A fitted model's guesses for known or invented materials (not calculations).

Q: What does ML-r²SCAN give for Sc₅AgAl₄ (P4/mmm)?
A: The wavelength of the reflectance dip is 429 nm.

Q: What does ML-r²SCAN give for Y₂Pt₄InGe₃ (P4̄m2)?
A: The wavelength of the reflectance dip is 461 nm.

Task: estimate the ML-r²SCAN result for YHf₂Ni₂ (I4/mmm).
Answer: wavelength of the reflectance dip 449 nm

Q: What does ML-r2SCAN+rVV10 give for Sr₂PtSn₂ (C2/m)?
A: The wavelength of the reflectance dip is 640 nm.

Q: What does ML-r²SCAN give for YSrSbO (P4/nmm)?
A: The wavelength of the reflectance dip is 558 nm.

Q: What does ML-r²SCAN give for LaTi3Ge3Mo7Rh3 (P63/m)?
A: The wavelength of the reflectance dip is 485 nm.

Q: What does ML-r²SCAN give for Mn₂RhCu₃ (P4/mmm)?
A: The wavelength of the reflectance dip is 519 nm.

Task: estimate the ML-r²SCAN result for NdRu₃Pt₂ (P6/mmm).
Answer: wavelength of the reflectance dip 469 nm

Task: estimate the ML-r²SCAN result for Zr₇Hf (Fm3̄m).
Answer: wavelength of the reflectance dip 501 nm

Task: estimate the ML-r²SCAN result for La3Nb18Tl3O37 (P-31m).
Answer: wavelength of the reflectance dip 574 nm

Q: What does ML-r²SCAN give for NiIr₂Mg₄ (C2/m)?
A: The wavelength of the reflectance dip is 448 nm.

Task: estimate the ML-r²SCAN result for Zr₆W₅S (C2/m).
Answer: wavelength of the reflectance dip 457 nm

Task: estimate the ML-r²SCAN result for YScLa₆ (Cm).
Answer: wavelength of the reflectance dip 664 nm

Q: What does ML-r²SCAN give for Hf₂Cd₉Zn (P4/mmm)?
A: The wavelength of the reflectance dip is 466 nm.

Task: estimate the ML-r²SCAN result for Mg₂NiGa (P4/mmm).
Answer: wavelength of the reflectance dip 459 nm

Task: estimate the ML-r²SCAN result for Mg₂₀Ni₃SbPt₂Rh (I4mm).
Answer: wavelength of the reflectance dip 607 nm

Task: estimate the ML-r2SCAN+rVV10 result for IrSn6Mn2 (P-62m).
Answer: wavelength of the reflectance dip 455 nm

Q: What does ML-r²SCAN give for Zr7Ir (Cmcm)?
A: The wavelength of the reflectance dip is 446 nm.

Q: What does ML-r²SCAN give for PdAu₁₂Sc₃ (P4/mmm)?
A: The wavelength of the reflectance dip is 498 nm.

Q: What does ML-r²SCAN give for Mg₈Au₂In (Imm2)?
A: The wavelength of the reflectance dip is 682 nm.

Q: What does ML-r²SCAN give for Sc4CoPd3 (P4/mmm)?
A: The wavelength of the reflectance dip is 436 nm.

Task: estimate the ML-r²SCAN result for La₄Zn₃Na (P4/mmm).
Answer: wavelength of the reflectance dip 572 nm

Task: estimate the ML-r²SCAN result for ZrCrZn (I4mm).
Answer: wavelength of the reflectance dip 472 nm

Q: What does ML-r²SCAN give for Pd₄Au₃In (P4/mmm)?
A: The wavelength of the reflectance dip is 509 nm.